{"compound": "amorphous gallium scandium aluminum oxide (Sc/(Ga+Sc+Al) = 0.33, Al/(Ga+Sc+Al) = 0.33)", "method": "an ML model of a learned potential", "mass density (ρ) [g/cm^3]": 3.75}
{"compound": "SrPdBr4(112) surface", "space_group": "I4/mcm", "system": "from the bulk band edges", "method": "ML-r2SCAN", "E_vac − E_VBM [eV]": 6.55}
{"compound": "Hf2TcCo(111) surface", "space_group": "Fm-3m", "method": "ML-RPBE", "DFT (RPBE) adsorption energy for O* [eV]": -2.32}
{"compound": "Mg5Zn4O9", "space_group": "Cmc21", "system": "(010) surface", "method": "ML-r2SCAN", "E_vac − E_VBM [eV]": 5.92}
{"compound": "BiAlCrO6", "space_group": "P4_2nm", "system": "300 K", "method": "ML-r2SCAN", "lattice contribution to thermal conductivity in the isotopically pure limit [W/mK]": 9.3}
{"compound": "NiS(02-21) (R3m)/RaF2(111) (Fm-3m) interface", "method": "ML-r2SCAN+rVV10 with HSE06 band edges", "remark": "this method failed a lab check", "n-type SBH [eV]": 3.84}
{"compound": "SrSi2S6 in bilayer form", "method": "ML-r2SCAN+rVV10", "remark": "this method failed a lab check", "work of separation W_sep [J m⁻²]": 0.296}
{"compound": "amorphous Ga–Si–Se–S (8 at.% Ga, 31 at.% Si, 4 at.% Se and 57 at.% S)", "method": "ML-r2SCAN+D3", "remark": "a learned potential made the glass", "estimated gap without tail states [eV]": 2.61}
{"compound": "AlAs(110)/ZrCr2 interface", "method": "ML-r2SCAN", "interface energy E_int [J m⁻²]": 0.37}
{"compound": "TlAsS4", "space_group": "I-4", "system": "V on As's site", "method": "ML-r2SCAN+rVV10 with HSE06 band edges", "remark": "further charges may be stable", "transition level ε(0/−) measured from the VBM [eV]": 1.75}
{"compound": "KMgN", "space_group": "P4/nmm", "method": "ML-r2SCAN", "effective mass of electrons [mₑ]": 0.29}
{"compound": "Fe3Zn2Ge", "space_group": "P6/mmm", "method": "ML-r2SCAN", "ΔHf [eV/atom]": 0.01}